Machine-learning estimates, not calculations

bixbyite In2O3 (space group Ia-3), Mg at an In site next to a Co_i interstitial by surrogate HSE06 (remark: shallow levels aren't counted) => energy of the +1/0 transition above the valence band top 2.52 eV
diamond cubic Si (space group Fd-3m), Pd on the Si site paired with substitutional S on the Si sublattice by ML-estimated HSE06 (remark: shallow levels aren't counted) => ε(+2/+1) above the valence band maximum 0.24 eV
wurtzite GaN, nearest-neighbor pair of Cu in place of one Ga atom and B at a Ga site by ML-estimated HSE06 (remark: shallow levels aren't counted) => energy of the -1/-2 transition above the valence band top 1.83 eV
zinc-blende ZnS (space group F-43m), Sc_Zn-Ti_Zn pair by ML-estimated HSE06 (remark: shallow levels aren't counted) => transition level above valence band (+2/+1) 1.63 eV
monoclinic HfO2, nearest-neighbour configuration of one H atom in an interstitial position and a single Cu interstitial by ML-estimated HSE06 (remark: shallow levels aren't counted) => transition level above valence band (+3/+2) 2.06 eV
wurtzite ZnO, Al on Zn's site next to P on O's site by estimated HSE06 (remark: shallow levels aren't counted) => +2/+1 thermodynamic level (from VBM) 0.41 eV
monoclinic ZrO2, nearest-neighbor pair of Be substituting for Zr and substitutional B on the Zr sublattice by estimated HSE06 (remark: shallow levels aren't counted) => location of ε(+1/0) above the valence band edge 0.81 eV
anatase TiO2, Zn substituting for Ti in the first coordination shell of the S_O substitutional defect by ML-predicted HSE06 (remark: shallow levels aren't counted) => +6/+4 charge-state transition energy above the VBM 1.37 eV
litharge-type SnO, nearest-neighbor pair of Zr at a Sn site and Fe in place of one Sn atom by ML-predicted HSE06 (remark: shallow levels aren't counted) => transition level above valence band (+1/0) 0.36 eV
wurtzite AlN, C_N-Fe_Al pair by ML-predicted HSE06 (remark: shallow levels aren't counted) => thermodynamic charge transition level (0/-1) from the valence band 2.21 eV
rhombohedral LaAlO3 (space group R-3c), B substituting for La next to an extra, interstitial C atom by ML-estimated HSE06 (remark: shallow levels aren't counted) => thermodynamic 0/-1 level above the valence band 3.84 eV
α-Al2O3 (space group R-3c), Zn substituting for Al paired with Fe at a site normally held by Al at nearest-neighbour distance by ML-estimated HSE06 (remark: shallow levels aren't counted) => thermodynamic -2/-3 level above the valence band 7.93 eV
4H-SiC, As_C-Au_Si pair by surrogate HSE06 (remark: shallow levels aren't counted) => ε(+1/0) − E_V 0.39 eV
HfZrO4 (space group Pc), nearest-neighbour configuration of C at a site normally held by Hf and the H_i defect, an ordered alloy by ML-predicted HSE06 (remark: shallow levels aren't counted) => (-1/-3) level measured from the valence band maximum 4.62 eV
rutile GeO2, nearest-neighbour configuration of La substituting for Ge and substitutional B on the Ge site by estimated HSE06 (remark: shallow levels aren't counted) => (+2/+1) level measured from the valence band maximum 0.01 eV
cubic BN, Si_N-Cr_i complex by estimated HSE06 (remark: shallow levels aren't counted) => transition level above valence band (+3/+2) 0.25 eV
α-quartz SiO2, one Zn atom in place of a host Si atom immediately neighbouring the Y-on-Si substitution by estimated HSE06 (remark: shallow levels aren't counted) => thermodynamic -2/-3 level above the valence band 4.67 eV
zinc-blende AlAs (space group F-43m), O_As-S_As pair by ML-predicted HSE06 (remark: shallow levels aren't counted) => position of the +2/0 level above the VBM 0.87 eV
molybdenite (MoS2) (space group P63/mmc), Ga_Mo-Sr_Mo pair by surrogate HSE06 (remark: shallow levels aren't counted) => thermodynamic -2/-3 level above the valence band 0.93 eV
CaF2 (space group Fm-3m), Ga occupying one F site and one Ta atom in place of a host Ca atom side by side by estimated HSE06 (remark: shallow levels aren't counted) => transition level above valence band (-1/-2) 8.77 eV
ZrSiO4 (space group I41/amd), La substituting for Zr immediately neighbouring the O vacancy by ML-HSE06 (remark: shallow levels aren't counted) => thermodynamic +1/-1 level above the valence band 3.76 eV
Si2N2O (space group Cmc21), nearest-neighbor pair of a V_O vacancy and S at a N site by ML-estimated HSE06 (remark: shallow levels aren't counted) => transition level above valence band (+3/+1) 0.57 eV
zinc-blende InP, S on the P sublattice directly beside one Li atom in an interstitial position by surrogate HSE06 (remark: shallow levels aren't counted) => thermodynamic charge transition level (+2/0) from the valence band 1.35 eV